Surrogate-model predictions

{"formula": "I4/mcm CuAl2(211) on P42/mnm SnO2(101)", "xc": "ML-estimated r2SCAN+rVV10", "remark": "this method failed a lab check: work of separation", "work of separation [J/m²]": 2.87}
{"formula": "SiO₂(101) (α-cristobalite structure)–Sc(0001) interface", "xc": "ML-estimated r2SCAN+rVV10", "remark": "this method failed a lab check: a work of adhesion's change between two substrates", "work of separation [J/m²]": 1.57}
{"formula": "ErMg(100)/rock-salt NbN(100) junction", "xc": "ML-estimated r2SCAN+rVV10", "work of separation [J/m²]": 2.51}
{"formula": "V₂AlC(0001)/TiSi₂(021) [Cmcm] junction", "xc": "ML-estimated r2SCAN+rVV10", "work of separation [J/m²]": 4.41}
{"formula": "P21/m Ir4Si5(001) on I4/mmm WSi2(001)", "xc": "ML-estimated r2SCAN+rVV10", "work of separation [J/m²]": 3.44}
{"formula": "LiTaO₃(112̄0) (lithium niobate type)–Zn(0001) interface", "xc": "ML-estimated r2SCAN+rVV10", "remark": "this method failed a lab check: a work of adhesion's change between two substrates", "work of separation [J/m²]": 0.57}
{"formula": "Im-3m Cr(100) on Pm-3m ScPt3(110)", "xc": "ML-estimated r2SCAN+rVV10", "work of separation [J/m²]": 4.94}
{"formula": "La(111) on W2C(111) (ζ-Fe2N structure)", "xc": "ML-estimated r2SCAN+rVV10", "remark": "this method has passed no lab check, and failed one on pairs that react", "work of separation [J/m²]": 3.03}
{"formula": "Pm-3m TmAu(110) on Pnma SrCO3(101)", "xc": "ML-estimated r2SCAN+rVV10", "remark": "this method failed a lab check: work of separation", "work of separation [J/m²]": 1.07}
{"formula": "P-6m2 WN(0001) on R-3m SrUO4(01-12)", "xc": "ML-estimated r2SCAN+rVV10", "remark": "this method failed a lab check: work of separation", "work of separation [J/m²]": 2.54}
{"formula": "rhombohedral MoS₂(0001)/Na₃Sb(101̄0) junction", "xc": "ML-estimated r2SCAN+rVV10", "work of separation [J/m²]": 0.34}
{"formula": "NbIr₃(100)/Fe₃Al(100) junction", "xc": "ML-estimated r2SCAN+rVV10", "work of separation [J/m²]": 6.18}
{"formula": "Sr₃Ti₂O₇(001)/CuInTe₂(001) junction", "xc": "ML-estimated r2SCAN+rVV10", "work of separation [J/m²]": 0.38}
{"formula": "Ti₃AlC(100)/rhombohedral LaAlO₃(101̄4) junction", "xc": "ML-estimated r2SCAN+rVV10", "remark": "this method failed a lab check: work of separation", "work of separation [J/m²]": 1.8}
{"formula": "TiN(100)/AgBr(110) junction", "xc": "ML-estimated r2SCAN+rVV10", "remark": "this method failed a lab check: work of separation", "work of separation [J/m²]": 0.78}
{"formula": "Fd-3m HfMo2(100) on Pm-3n V3Si(100)", "xc": "ML-estimated r2SCAN+rVV10", "work of separation [J/m²]": 5.13}
{"formula": "LaOCl(001) (matlockite type)–CoAl(110) interface", "xc": "ML-estimated r2SCAN+rVV10", "remark": "this method failed a lab check: a work of adhesion's change between two substrates", "work of separation [J/m²]": 0.42}
{"formula": "LaMg₂(110)/SiO₂(100) [I4̄2d] junction", "xc": "ML-estimated r2SCAN+rVV10", "remark": "this method failed a lab check: work of separation", "work of separation [J/m²]": 2.71}
{"formula": "MoN(101̄0)/AgLaOS(001) junction", "xc": "ML-estimated r2SCAN+rVV10", "remark": "this method failed a lab check: work of separation", "work of separation [J/m²]": 1.42}
{"formula": "Ir₄Si₅(001)/KMgH₃(110) junction", "xc": "ML-estimated r2SCAN+rVV10", "remark": "this method failed a lab check: work of separation", "work of separation [J/m²]": 1.51}
{"formula": "V₈N(100)/Zr₃Al₃C₅(0001) junction", "xc": "ML-estimated r2SCAN+rVV10", "work of separation [J/m²]": 3.56}
{"formula": "MgO(100)/PbClF(001) junction", "xc": "ML-estimated r2SCAN+rVV10", "work of separation [J/m²]": 0.36}
{"formula": "CoGe₂(110)/Ar(111) junction", "xc": "ML-estimated r2SCAN+rVV10", "remark": "this method failed a lab check: work of separation", "work of separation [J/m²]": 0.17}
{"formula": "TiSi₂(010) (C54 structure)–W(110) interface", "xc": "ML-estimated r2SCAN+rVV10", "remark": "this method has passed no lab check, and failed one on pairs that react", "work of separation [J/m²]": 4.41}
{"formula": "LaScO₃(001)/AgCuS(010) junction", "xc": "ML-estimated r2SCAN+rVV10", "work of separation [J/m²]": 0.88}
{"formula": "TiGe₂(111)/CuAl₂(101) junction", "xc": "ML-estimated r2SCAN+rVV10", "work of separation [J/m²]": 2.3}
{"formula": "P-3m1 Cs2PtC2(10-10) on P42/mnm GeO2(100)", "xc": "ML-estimated r2SCAN+rVV10", "work of separation [J/m²]": 0.53}
{"formula": "ZrC(100)/MgCu₂(110) junction", "xc": "ML-estimated r2SCAN+rVV10", "work of separation [J/m²]": 2.68}
{"formula": "ZrN(100)/RuSi(110) junction", "xc": "ML-estimated r2SCAN+rVV10", "remark": "this method failed a lab check: work of separation", "work of separation [J/m²]": 2.66}
{"formula": "P6/mmm ScB2(11-20) on Fd-3m YPt2(100)", "xc": "ML-estimated r2SCAN+rVV10", "work of separation [J/m²]": 3.61}
{"formula": "HfO₂(111) (baddeleyite structure)–Na(110) interface", "xc": "ML-estimated r2SCAN+rVV10", "remark": "this method failed a lab check: a work of adhesion's change between two substrates", "work of separation [J/m²]": 0.68}
{"formula": "V(111)/RuAl(110) junction", "xc": "ML-estimated r2SCAN+rVV10", "work of separation [J/m²]": 4.44}